amorphous 75.4SiO₂–14.3B₂O₃–10.3TiO₂ (mol%) was studied in ML-r²SCAN+rVV10 (remark: a learned potential made the glass), where its density equals 2.21 g/cm³.
a (1 3 1)-oriented AsScV₂ surface (space group Cmcm, No. 63) was studied in ML-r²SCAN, where its surface energy equals 1.72 J/m2.
Within ML-r²SCAN+rVV10, HfMg₄N₄ (space group P1̄, No. 2) is found to have a predicted band gap of 1.83 eV.
Within ML-HSE06+D3, LaO₉PbSi₃Tl (space group P1̄, No. 2) is found to have a predicted band gap of 4.70 eV.
Dilute-limit Ba incorporation in bismuth (Bi) (space group R3̄m, No. 166) was studied in ML-r²SCAN+rVV10, where its heat of solution from its element equals -1.31 eV.
Within ML-r²SCAN, a pair of Ru_Co and Co_Ru antisite defects in B₄CoRu₃ (space group Pm, No. 6) (charge: 0) is found to have an energy to exchange two nearby atoms of -0.04 eV.
Al₈Cl₆Ti (space group C2/m, No. 12) was studied in ML-HSE, where its predicted band gap equals 0.05 eV.
Within ML-r²SCAN+U, ZnCo(PO4)(OH) (space group P-1) (remark: without LO-TO splitting) is found to have a top optical phonon of 3769 cm-1.